{"compound": "cubic Cd7MgTe8", "space_group": "F-43m", "system": "(211) surface plane, from the bulk band edges", "method": "ML-r2SCAN+rVV10", "ionization energy [eV]": 5.85}
{"compound": "monoclinic MgAcLiN2", "space_group": "P2/m", "system": "(001) surface plane, from the bulk band edges", "method": "ML-hybrid DFT (HSE06)", "ionization energy [eV]": 2.78}
{"compound": "monoclinic Ni2ZnGeSb2O7", "space_group": "P2_1/c", "system": "(100) surface plane, from the bulk band edges", "method": "ML-r2SCAN+U", "ionization energy [eV]": 5.86}
{"compound": "triclinic V2FeMgO8", "space_group": "P-1", "system": "(001) surface plane, from the bulk band edges", "method": "ML-r2SCAN+U", "ionization energy [eV]": 7.74}
{"compound": "Ca2CoTaO6", "space_group": "P21/c", "system": "(10-1) surface, from the bulk band edges", "method": "ML-r2SCAN+U", "ionization energy [eV]": 6.55}
{"compound": "monoclinic UCrRbO6", "space_group": "P2_1/c", "system": "(10-2) surface plane, from the bulk band edges", "method": "ML-hybrid DFT (HSE06)", "ionization energy [eV]": 7.02}
{"compound": "CoAsO4", "space_group": "C2/m", "system": "(11-2) surface, from the bulk band edges", "method": "ML-r2SCAN+U", "ionization energy [eV]": 7.95}
{"compound": "triclinic Co7SrF16", "space_group": "P1", "system": "(011) surface plane, from the bulk band edges", "method": "ML-hybrid DFT (HSE06)", "ionization energy [eV]": 7.46}
{"compound": "trigonal GaZr2Li2SbS8", "space_group": "P-31m", "system": "(2-1-12) surface plane, from the bulk band edges", "method": "ML-DFT (r2SCAN)", "ionization energy [eV]": 5.60}
{"compound": "C20H16", "space_group": "P-1", "system": "(001) surface, from the bulk band edges", "method": "ML-hybrid DFT (HSE06)", "ionization energy [eV]": 5.20}
{"compound": "monoclinic TaBiO4", "space_group": "C2/c", "system": "(301) surface plane, from the bulk band edges", "method": "ML-DFT (r2SCAN)", "ionization energy [eV]": 6.87}
{"compound": "monoclinic GaLu6Ge6HO23", "space_group": "C2/m", "system": "(310) surface plane, from the bulk band edges", "method": "ML-hybrid DFT (HSE06)", "ionization energy [eV]": 8.18}